These calculated values have been blurred a little, so none is exact

[approximate HSE06] quartz-type GeO2, aluminum replacing a germanium atom next to an yttrium atom occupying a germanium site (remark: Al_Ge–Y_Ge can rearrange into a lower defect): ε(0/-1) − E_V = 3.04 eV
[approximate HSE06] 4H-SiC, vacancy on the Si site (remark: v_Si can rearrange into a lower defect): -1/-2 thermodynamic level below the CBM = 0.79 eV
[approximate r2SCAN] BeO, P(i) in charge state +5, wurtzite (remark: In r2SCAN another form that isn't compact lies up to 0.1 eV below the one that the barrier counts from): rate-limiting migration barrier (within the (0 0 1) plane) = 3.19 eV
[approximate HSE06] diamond cubic Si [Fd-3m], extra H atom between lattice sites paired with an interstitial C atom at nearest-neighbour distance: binding energy (positive if they attract) (Fermi level at the conduction band's bottom) = 2.27 eV
[approximate HSE06] La2O3 [P-3m1], Al_int in charge state +1, hexagonal (remark: The lowest form's or the saddle's largest moves, in the smaller cell and then in HSE06, add up to over 0.8 Å, so HSE06's value is less sure): migration energy (within the (0 0 1) plane) = 1.61 eV
[approximate HSE06] monoclinic ZrO2, O_i defect and one Hf atom in place of a host Zr atom on neighbouring sites: depth of the +2/0 level below the CBM = 4.32 eV
[approximate r2SCAN] bcc Nb, Mg_Nb-V_Nb pair: activation energy for migration (in all three dimensions) = 1.03 eV
[approximate HSE06] In2O3, interstitial Mn atoms, q = +2, bixbyite, unpaired electrons: 5: energy barrier for diffusion (excluding formation) (in all three dimensions) = 0.57 eV
[approximate HSE06] Al2O3 [R-3c], F on the O site paired with a O vacancy [+1], corundum (remark: At the highest saddle the closed shell isn't the lowest electronic state): kinetic barrier to long-range diffusion (in all three dimensions) = 4.47 eV
[approximate r2SCAN] rock-salt TiN, Ta_Ti + V_Ti complex: migration barrier (in all three dimensions) = 4.87 eV
[approximate HSE06] wurtzite ZnO, lithium at a zinc site next to sodium on the zinc site: depth of the -1/-2 level below the CBM = 1.35 eV
[approximate HSE06] zinc-blende InP [F-43m], vacancy on the In sublattice as a nearest neighbour of the Be_In substitutional defect (remark: Be_In–v_In(0) can rearrange into a lower defect; the host may rearrange around Be_In–v_In(0); Be_In–v_In can rearrange into a lower defect; v_In(0) can rearrange into a lower defect; the host may rearrange around v_In(0); v_In can rearrange into a lower defect): binding energy of the neutral pair = 2.53 eV